Approximate values: calculated results with some random noise added.

Result for Rh with Au in solid solution (600 K), approximate DFT-r2SCAN level, free energy change per solute atom on segregation from the bulk to grain boundaries: about -0.5 eV.
Question: For Ag with I in solid solution (850 K), what is the free energy change per solute atom on segregation from the bulk to grain boundaries in approximate DFT-r2SCAN? Answer: about -0.6 eV.
Approximate DFT-r2SCAN puts the free energy change per solute atom on segregation from the bulk to grain boundaries for O solute in hcp Co at 450 K at about -0.40 eV.
Going by approximate DFT-r2SCAN, the free energy change per solute atom on segregation from the bulk to grain boundaries for Os in Ir at 400 K should be -0.16 eV.
Using approximate DFT-r2SCAN, we find that the free energy change per solute atom on segregation from the bulk to grain boundaries for Cd in Pd at 650 K is -0.17 eV.
Method: approximate DFT-r2SCAN; property: free energy change per solute atom on segregation from the bulk to grain boundaries; structure: Ir in Pd at 400 K; value: -0.12 eV.
For Cu with F in solid solution (450 K), approximate DFT-r2SCAN gives the free energy change per solute atom on segregation from the bulk to grain boundaries as about -0.9 eV.
Note on Cu with Zr in solid solution (500 K): free energy change per solute atom on segregation from the bulk to grain boundaries with approximate DFT-r2SCAN is -1.08 eV.
Turning to Al in W at 400 K, the approximate DFT-r2SCAN free energy change per solute atom on segregation from the bulk to grain boundaries amounts to -0.86 eV.
The approximate DFT-r2SCAN result for the free energy change per solute atom on segregation from the bulk to grain boundaries of Mo with Mg in solid solution (450 K) is -0.61 eV.
[approximate DFT-r2SCAN] The free energy change per solute atom on segregation from the bulk to grain boundaries for Co with Au in solid solution (550 K) is about -0.88 eV.
The approximate DFT-r2SCAN prediction for the free energy change per solute atom on segregation from the bulk to grain boundaries of Co with C in solid solution (750 K) is -0.78 eV.
Entry for Ag with Rh in solid solution (900 K): approximate DFT-r2SCAN free energy change per solute atom on segregation from the bulk to grain boundaries = about 0.1 eV.
Within the approximate DFT-r2SCAN approximation, the free energy change per solute atom on segregation from the bulk to grain boundaries for Ir in Ni at 900 K takes the value about -0.28 eV.
Note on Al with Tc in solid solution (450 K): free energy change per solute atom on segregation from the bulk to grain boundaries with approximate DFT-r2SCAN is about -0.14 eV.
When Rh in hcp Co at 600 K is treated with approximate DFT-r2SCAN, the free energy change per solute atom on segregation from the bulk to grain boundaries is -0.09 eV.
